# Properties predicted by machine learning for possibly hypothetical materials (not first-principles results)

crystal	space group	system	functional	remark	result
LiSr2Cd(B2O5)(BO3)	P3m1	at 300 K	ML-r2SCAN	-	isotopically pure κ_ph 2.02 W/(m K)
InRh2Ba2	No. 15	-	ML-r2SCAN	-	predicted bandgap energy 0.00 eV
FeRu3Al2	P-3m1	-	ML-r2SCAN	-	formation energy per atom -0.49 eV per atom
CuLu2O4	Cmcm	-	ML-r2SCAN	-	static dielectric constant ε_0 17.3
Ca3Al/a-Al2O3 stack	-	-	ML-r2SCAN	a learned potential made the glass	work of adhesion W_ad for rigid separation 2.76 J m⁻²
a-Sc0.9B0.1O1.29N0.14 deposited on GaN	-	-	ML-r2SCAN with hybrid band edges	a learned potential made the glass; this method failed a lab check	conduction-band offset ΔE_c (insulator relative to the semiconductor) 1.74 eV
amorphous Al57Si34Zr9 oxynitride with 35% N	-	-	ML-r2SCAN with HSE06's shift	a learned potential made the glass; this method failed a lab check	predicted E_Tauc 4.24 eV
NaBaBO3	C2/m	(100) surface	ML-r2SCAN+U+rVV10	-	ionization energy 4.47 eV
ScRbCaTe3	No. 11	scandium-on-calcium antisite defect (ScCa), at the allowed chemical potentials that minimize its formation energy	ML-r2SCAN+rVV10 with HSE06 band edges	further charges may be stable	formation energy (E_F = E_g/2) -0.25 eV
GaAgP2S6	No. 163	-	ML-r2SCAN+rVV10	-	modulus of rigidity (G) 18.3 GPa
amorphous SrO-SiO2-Al2O3 (molar ratio 57.1:28.6:14.3)	-	-	ML-HSE06	a learned potential made the glass	predicted gap with tail states 4.98 eV
(-111)-oriented CuMg3YS4O13 surface	No. 2	-	ML-r2SCAN+rVV10	-	specific surface energy 0.60 J m⁻²
Mg4Ge2Pt27Rh3	P4/mmm	-	ML-PBEsol	-	intrinsic resistivity at 300 K 35.9 μΩ-cm
LaGa2	P6/mmm	(10-10) surface	ML-r2SCAN+rVV10	-	E_vac − E_F 2.85 eV
Rh/a-Al2O3 stack	-	-	ML-r2SCAN	a learned potential made the glass; this method failed a lab check	metal gate effective work function 4.85 eV
(211)-oriented MoB surface	No. 225	-	ML-r2SCAN	-	E_vac − E_F 4.50 eV
BiAlNb6	No. 200	neutral missing niobium atom (VNb), Nb-rich chemical potentials	ML-r2SCAN+rVV10	-	defect formation energy 1.99 eV
Cs3AsS3	P213	(211) surface, from the bulk band edges	ML-HSE06	-	ionization energy 4.35 eV
amorphous Te69S24Ge7	-	-	ML-r2SCAN+rVV10	a learned potential made the glass	volumetric mass density 4.99 g/cm^3
ScPd3N3	No. 148	-	ML-HSE06	-	predicted bandgap energy 0.00 eV
In0.125Al0.875As0.9375Sb0.0625/AlxGa1−xAs (x = 0.125) interface, strained to InP (110)	-	-	ML-HSE06+SOC	this method failed a lab check	valence-band offset (first layer minus the second layer) -0.35 eV
In0.5Ga0.5As0.9375P0.0625/GaSb interface, strained to InP (001)	-	-	ML-HSE06+SOC	this method failed a lab check	conduction-band offset (second layer minus the first layer) 0.83 eV
Mo2FeCuO4	No. 10	-	ML-r2SCAN+U	-	predicted bandgap energy 1.12 eV
Cs18K9SmAl2Sb12	P63/mmc	-	ML-r2SCAN+rVV10	without LO-TO splitting	ω_max(Γ) 265 cm^-1